Estimates, from a fitted model

For each compound: ML-estimated enthalpy of formation from the elements [eV per atom]; ML-estimated bulk modulus [gigapascals]; ML-estimated volume per atom V₀ [Å³]
Ni2CS4 -0.23 49.5 16.8
orthorhombic La3Ga11 (No. 71) -0.55 74 21
SnAs3 -0.03 47.4 23
H3WN3 -0.15 27.3 10.8
Ce2Pd3Si5 -0.86 125 17.7
NaTe3CO8 -1.33 38.7 14.4
La5Tl4 -0.49 47.3 31
V3In3AsRhO16 -1.95 99 13.1
CaY2 -0.02 31.3 37
Ba3MgGe2O8 -2.82 91 15.1
PdIr 0.07 266 14.3
LuSiH7 -0.16 49.7 8.5
CsSe2 -0.80 12.3 37
LiScF4 -3.93 75 11.2
SrBi4O7 -1.57 45.4 17.1
Be12Pt -0.19 142 8.5
HfCd2O4 -2.40 157 12.7
AgKS -0.79 32.6 24
Ta0.75Ti0.25H1.5 -0.29 169 8.6
Fe0.95S0.08O0.92 -1.41 157 10.7
Gd6Ta3B2I3O18 -3.16 85 15.9
Lu5Au3 -0.75 90 24
Dy2Tm2Ta2Ir2O15 -2.91 176 12.2
RuWO4 -1.71 235 10.9
W3Pt -0.07 343 15.5
CaTl2Br8 -1.04 13.6 35
Mn2.8Mg0.2N1.95 -0.49 138 10.6
RbCuS2 -0.71 21.6 26
V2BrC -0.70 112 13.9
Y3Mg2Cr4Co3O17 -2.62 157 10.8
Y0.66Ca0.34MnO3 -2.89 177 11.1
GaGe2Mn -0.13 89 16.4